Machine-learning estimates, not calculations

| formula | method | remark | interfacial work of separation [J/m^2] |
|---|---|---|---|
| hexagonal MnAs(10-10) deposited on orthorhombic Sb2S3(100) | surrogate r2SCAN+rVV10 | this method failed a lab check: work of separation | 0.61 |
| Fm-3m InTe(111) on I4/mcm Mo2B(001) | surrogate r2SCAN+rVV10 | - | 2.62 |
| Pm-3m ScAl3(110) on Pm-3m CsBr(110) | surrogate r2SCAN+rVV10 | this method failed a lab check: work of separation | 0.77 |
| Im-3m Na(110) on R-3m CdCN2(11-20) | surrogate r2SCAN+rVV10 | this method failed a lab check: work of separation | 0.95 |
| NaTaO3(120)/In(101) interface | surrogate r2SCAN+rVV10 | this method failed a lab check: a work of adhesion's change between two substrates | 0.45 |
| cubic CoSi2(110) deposited on zircon-type HfSiO4(101) | surrogate r2SCAN+rVV10 | this method failed a lab check: work of separation | 0.96 |
| AlF3(11−20)/Li(110) interface | surrogate r2SCAN+rVV10 | this method failed a lab check: a work of adhesion's change between two substrates | 0.98 |
| Fm-3m HfN(100) on Fm-3m Au(111) | surrogate r2SCAN+rVV10 | - | 2.44 |
| L-Mg2NF(100) deposited on cubic CaS(100) | surrogate r2SCAN+rVV10 | - | 0.57 |
| hexagonal Pr(0001) deposited on cubic CoSi(111) | surrogate r2SCAN+rVV10 | - | 3.83 |
| P4/mmm FePt(001) on Im-3m Nb(110) | surrogate r2SCAN+rVV10 | - | 5.51 |
| antifluorite Ir2P(110) deposited on cubic Laves phase PrPt2(110) | surrogate r2SCAN+rVV10 | - | 3.57 |